Wherever a method is named below, the value is a machine-learned estimate of what it would give, not a calculation or measurement. Some random noise has been added.

Question: For an interstitial Ti atom complexed with Mo replacing Zr (Tiᵢ–Mo_Zr) in baddeleyite (zirconium dioxide), what is the binding energy (positive if they attract) (between neutral defects) in estimated HSE06? Answer: 4.7 eV.
With the estimated HSE06 functional, the complex binding energy (energy released on pairing) for neutral pair from neutral constituents for the Li_i–W_Si center in zinc-blende SiC works out to 1.8 eV.
The predicted complex binding energy (neutral pair from neutral constituents, positive = bound) for the (As_O + Feᵢ) complex in alpha-quartz SiO₂, using estimated HSE06, is 4.7 eV.
Turning to a Fe–Zn defect pair (Fe_Cu–Zn_i) in Cu2O (Pn-3m, #224), the estimated HSE06 binding energy E_b (positive = bound) for neutral defects amounts to 1.60 eV.
The estimated HSE06 data give the Eb (neutral pair from neutral constituents, isolated defects minus complex) for Mo-site Au neighboring a vanadium interstitial defect in molybdenite (molybdenum disulfide) (P63/mmc, hexagonal) as about 2.1 eV.
For Br on As's site next to C on Ga's site in zinc-blende GaAs (F-43m), the pair binding energy for neutral defects (energy released on pairing) expected from estimated HSE06 is about 1.03 eV.
Within estimated HSE06, the E<sub>b</sub> for neutral defects (positive = bound) for a defect pair of W at an interstitial site and Al at an interstitial site in monoclinic Ga<sub>2</sub>O<sub>3</sub> comes to -0.8 eV.
Note on a complex of a Bi atom occupying a N lattice site and a vanadium interstitial defect in hexagonal BN: E<sub>bind</sub> (positive means attraction) for neutral defects with estimated HSE06 is about 0.4 eV.
If you need the complex binding energy (neutral pair from neutral constituents, > 0 is attractive) for a vacancy of Hf next to interstitial Li in monoclinic HfO2 (P21/c), estimated HSE06 gives 6.34 eV.
Applied to a Te monovacancy next to a W interstitial in zinc telluride, estimated HSE06 gives the binding energy (positive if they attract) (between neutral defects) as about 1.7 eV.
The estimated HSE06 data give the complex binding energy (neutral pair from neutral constituents, > 0 is attractive) for the W(i)–Mg(Al) pair in θ-aluminum(III) oxide (C2/m, #12) as 6.2 eV.
The table lists the estimated HSE06 E_b (energy released on pairing) for neutral pair from neutral constituents for the cadmium-platinum pair (Cd(Hf)–Pt(Hf)) in hafnon (HfSiO4) as about 1.41 eV.
Applied to a complex of O at a site normally held by Se and one W atom in place of a host Mo atom at nearest-neighbour separation in single-layer MoSe2, estimated HSE06 gives the neutral-state binding energy as 0.0 eV.
Checked the estimated HSE06 pair binding energy for the defect formed when the Te vacancy captures an added Zr atom on top of the layer in single-layer MoTe2 (remark: all defects neutral) and got about 1.82 eV.
